Estimated by a model fitted to DFT

We ran ML-r2SCAN+rVV10 on the AgMg (110)–ZnF2 (100) interface (remark: this method has passed no lab check, and failed one on pairs that react) and found that its separation work is 1.13 J m⁻².
When bcc Li (110) on top of trigonal Si3N4 (10-10) is calculated with ML-r2SCAN+rVV10 (remark: this method failed a lab check: work of separation), the ideal work of separation (W_sep) is 2.68 J m⁻².
We ran ML-r2SCAN+rVV10 on I4/mcm CuAl2(110) on Pm-3m SmRh(111) and found that its ideal work of separation (W_sep) is 3.71 J m⁻².
When hexagonal YGa2 (0001) on top of β-Mo2N (001) is calculated with ML-r2SCAN+rVV10, the ideal work of separation (W_sep) is 2.54 J m⁻².
We ran ML-r2SCAN+rVV10 on the CuPd (110)–Y-terminated YB2 (11−21) interface (remark: this method has passed no lab check, and failed one on pairs that react) and found that its separation work is 2.91 J m⁻².
We ran ML-r2SCAN+rVV10 on K(110) on SnO2-ended BaSnO3(001) (cubic perovskite structure) (remark: this method failed a lab check: a work of adhesion's change between two substrates) and found that its separation work is 1.71 J m⁻².
We ran ML-r2SCAN+rVV10 on monoclinic BaBiO3 (111) on top of tetragonal CuGaSe2 (101) and found that its ideal work of separation (W_sep) is 1.1 J m⁻².
We ran ML-r2SCAN+rVV10 on hexagonal WC (10-10) on top of tetragonal Ca4Sb2O (001) (remark: this method failed a lab check: work of separation) and found that its ideal work of separation (W_sep) is 1.21 J m⁻².
When hexagonal MoC (10-10) on top of cubic HfN (100) is calculated with ML-r2SCAN+rVV10, the ideal work of separation (W_sep) is 3.74 J m⁻².
We ran ML-r2SCAN+rVV10 on monoclinic Zn2V2O7 (110) on top of tetragonal BaSe3 (100) and found that its ideal work of separation (W_sep) is 0.63 J m⁻².
When rhombohedral As (0001) on top of tetragonal VNi3 (101) is calculated with ML-r2SCAN+rVV10, the ideal work of separation (W_sep) is 3.06 J m⁻².
When hexagonal Zr5Al3C (10-10) on top of hexagonal LaCu2 (10-11) is calculated with ML-r2SCAN+rVV10, the ideal work of separation (W_sep) is 2.47 J m⁻².